The numbers that follow are not calculations or measurements: all are machine-learned estimates of what the specified method would give. Some random noise has been added.

Question: For the interface between Pb(001) and N-terminated Ti$_3$AlN(001) (antiperovskite type) containing 12.6 atoms of chlorine per square nanometre (remark: this method has passed no lab check, and failed one on pairs that react), what is the film-substrate work of separation (including relaxation, with the impurity remaining on the surface where it is more stable) in ML-estimated r2SCAN+rVV10? Answer: about 0.9 J m-2.
At the ML-estimated r²SCAN level, the relaxed work of separation for the K(110)-on-LaAlO$_3$(11$\bar{2}$0) (rhombohedral perovskite type) interface carrying 6.6 carbon atoms per square nanometre (remark: not checked against measurements) is 0.07 J m-2.
The separation energy per unit area (after relaxation, impurity kept on the side that minimizes the energy) for Re(0001) bonded to NbN(001) (rock salt type) with 4.1 atoms/nm² of boron in between (remark: not checked against measurements), according to ML-estimated r²SCAN, is about 3.37 J m-2.
The relaxed separation energy per unit area that ML-estimated r²SCAN assigns to the Mo(110)/Pd$_2$Si(10$\bar{1}$1) (Fe2P type) interface after the addition of 11.7 atoms/nm² of oxygen (remark: not checked against measurements) is 1.0 J m-2.
Method: ML-estimated r²SCAN; property: relaxed adhesion energy (work per area to split the interface, minimized over which surface keeps the impurity); structure: Rh(001) on SiC(10$\bar{1}$0) (4H structure) with nitrogen at 0.92 monolayer coverage between them (remark: not checked against measurements); value: 1.98 J m-2.
The ML-estimated r2SCAN+rVV10 prediction for the interfacial work of separation (both surfaces relaxed, impurity retained by the one that binds it more strongly) of Sb(0001) deposited over boron impurities at 1.0e15 cm⁻² on W$_2$C(111) (ζ-Fe2N type) (remark: this method has passed no lab check, and failed one on pairs that react) is about 1.2 J m-2.
Going by ML-estimated r²SCAN, the work of separation for CoSi$_2$(110) (fluorite type) covered first with sulfur impurities at 9.0e14 cm⁻² and then with In(101) (remark: not checked against measurements) should be about 0.65 J m-2.
What does ML-estimated r2SCAN+rVV10 give for the separation energy per unit area (after relaxation, impurity kept on the side that minimizes the energy) of an interface holding carbon at a coverage of 0.30 ML between Pd(001) and SnO$_2$(101) (rutile type) (remark: this method failed a lab check: a work of adhesion's change between two substrates)? 1.37 J m-2.
